Estimates, from a fitted model

# ML-estimated fundamental band gap [eV]; ML-estimated bulk modulus [gigapascals]; ML-estimated Debye temperature [K]
La0.931FeY0.049S3 = 0.58 73 301
H4Si0.7C6.3N = 2.6 10.8 268
La2ZrTe5 = 0.37 55 212
Ta2PbS6 = 1.0 48.7 211
Li0.4Na1.6MnS2O8 = 5.8 49.9 433
WSO4 = 3.3 32.5 271
Ba0.98Eu0.02Al4O7 = 6.1 115 526
GeCdTl2S4 = 2.3 27.7 166
Zn2SiSe4 = 3.0 48.6 256
SrBi2Sb2O9 (Cmc21) = 3.4 96 364
MgCuTeF = 2.2 60 227
Ge0.37TePb0.63 = 0.45 34.6 164
ZnCd3NiS2Cl6 = 2.7 32.2 205
Cs0.64Rb0.36SnF3 = 4.2 18.0 174
tetragonal Bi4BrCl3S4 (No. 129) = 1.8 30.6 162
CdBiBr0.06Cl0.94O2 = 3.0 47.6 207
Ga0.92Sb1.08Se0.3 = 0.66 49.2 242
CoSn3Ag2S6.16O1.84 = 1.5 53 239
SrGa2Ge0.05Sn0.95Se6 = 2.1 35.4 205
Ba2.55Sr0.45FeO4F = 2.4 82 318
Pb(KO)2 = 2.5 26.9 202
Ni0.0728Ir0.8372Se2 = 0.58 112 236
ErFe3B4Te12 = 0.45 40.2 203
KNb3S2O12 = 3.4 46.8 358
hexagonal Ga0.3In0.7N (No. 186) = 1.4 143 440
K1.88Rb0.12Dy4Cu4S9 = 2.0 59 279
Sr4AgB3O9 = 3.9 82 388
TlTbSe4 = 1.2 38.7 179
EuErCu0.8Ag0.2S3 = 1.9 61 260
AgBi0.98Gd0.02SeO = 1.0 74 210
FeGeP2 = 0.52 104 473
AlInCu0.6Ag0.4S3.5 = 2.2 57 277